| formula | space group | system | functional | remark | result |
|---|---|---|---|---|---|
| HfPdAs2 | P4/nmm | - | ML-r²SCAN | - | estimated band gap 0.0 eV |
| CsCo5Ni3C10 | P63/mcm | Ni and Co on each other's sites, charge: 0 | ML-r²SCAN | - | energy to exchange two nearby atoms 0.8 eV |
| CuScSnS3 | P1 | - | ML-r²SCAN | - | mean linear thermal expansion at 300 K 14 ppm/K |
| cubic N12OP6Zn4 | I-43m | Li_Zn | ML-r2SCAN with HSE06 band edges | further charges may be stable | transition level above valence band (0/-1) 0.9 eV |
| MgCuAs | F-43m | - | ML-r²SCAN | - | energy of formation -0.4 eV/atom |
| P-3m1 platinum ditelluride (0001)/I4/mmm tin(IV) fluoride (001) junction | - | - | ML-r2SCAN+rVV10 | this method failed a lab check | work of separation 0.3 J/m² |
| monoclinic Al4CaNiO8 | Pm | - | ML-r2SCAN+U | - | energy of formation -3.1 eV/atom |
| tetragonal AgCo14Zn | P4/mmm | - | ML-r²SCAN | - | energy of formation 0.1 eV/atom |
| thortveitite-structured scandium disilicate (110)–titanium aluminide (101) interface | - | - | ML-r2SCAN+rVV10 with HSE06 band edges | - | electron barrier 1.5 eV |
| hexagonal Ga3Ho5 | P63/mcm | - | ML-r²SCAN | - | phonon-limited resistivity at 300 K 255 μΩ cm |
| hexagonal Mn3SSe2 | P-6m2 | - | ML-r2SCAN+rVV10 | - | energy of formation -1.0 eV/atom |
| CeTh6ZrO16 | R-3m | - | ML-PBEsol+U | - | static permittivity 25 |
| triclinic Br2C7ClF3O | P-1 | - | ML-r2SCAN+rVV10 | - | mean electron mass 4 m_e |
| rhombohedral CoFe7Th6(10-14) slab | R-3 | - | ML-r²SCAN | - | work function 3.0 eV |
| sinoite-structured disilicon dinitride oxide (010)–Pt3Sn(111) interface | - | - | ML-r2SCAN+rVV10 with HSE06 band edges | - | electron barrier 4.7 eV |
| orthorhombic Mn2RhW2Y5 | Pmn21 | - | ML-r²SCAN | - | plasma frequency 1.7 eV |
| tetragonal Au2Pt2Rh | I4/mmm | - | ML-r²SCAN | - | plasma frequency 5.9 eV |
| Fm-3m potassium telluride (111)/P-3m1 zirconium diselenide (0001) junction, lattice match 2 | - | - | ML-r2SCAN+rVV10 | this method failed a lab check | work of separation 0.3 J/m² |
| CsTlTe | C2/m | Tl and Cs on each other's sites, charge: 0 | ML-r2SCAN+rVV10 | - | energy to exchange two nearby atoms 0.6 eV |
| V8Ga2NiSnMo | P42/mmc | (100) surface | ML-r²SCAN | - | work function 4.2 eV |
| trigonal Ge2MgS4Se3Zn4 | P3m1 | - | ML-r²SCAN | - | electronic permittivity by r2SCAN 7.9 |
| orthorhombic La3PS6Y2 | Cmc21 | - | ML-HSE06 | - | estimated band gap 1.3 eV |
| trigonal Ag2PtS3(0001) slab | P-3m1 | - | ML-r²SCAN | - | surface energy 0.4 J/m2 |
| amorphous P45Si37Zr18 oxide | - | - | ML-r2SCAN+rVV10 | a learned potential made the glass | Young's modulus 62 GPa |